Surrogate-model predictions.

ML-r²SCAN predicts that a neutral Sb-site vacancy in triclinic Ba4ZrSb4 (P-1) (in the antimony-rich limit) has a defect formation enthalpy ΔHf of 3.29 eV.
ML-r²SCAN predicts that a neutral S-site vacancy in tetragonal calcium zinc oxysulfide (CaZnOS) (P-4) (in the sulfur-rich limit) has a defect formation enthalpy ΔHf of 4.09 eV.
ML-r²SCAN predicts that a neutral Au-site vacancy in rhombohedral Rb2Sr2Au3Bi (R-3m) (in the gold-rich limit) has a defect formation enthalpy ΔHf of 0.99 eV.
ML-r²SCAN predicts that a neutral Ni vacancy in Fe53Ni (R32) (Ni-rich) has a defect formation enthalpy ΔHf of 1.88 eV.
ML-HSE06+D3 gives a neutral O-site vacancy in monoclinic antimony tetroxide (SbO2) (C2/m) (in the oxygen-rich limit) a defect formation enthalpy ΔHf of 2.58 eV.
ML-r²SCAN gives a neutral Al-site vacancy in hexagonal Pd5Al3 (P63/mcm) (in the aluminum-rich limit) a defect formation enthalpy ΔHf of 2.22 eV.
ML-r2SCAN+rVV10 gives a neutral O-site vacancy in trigonal thorium tungstate (ThW2O8) (P-3m1) (in the oxygen-rich limit) a defect formation enthalpy ΔHf of 5.24 eV.
ML-r²SCAN predicts that a neutral Sb-site vacancy in tetragonal LaNiSb2 (I4/mmm) (in the antimony-rich limit) has a defect formation enthalpy ΔHf of 1.46 eV.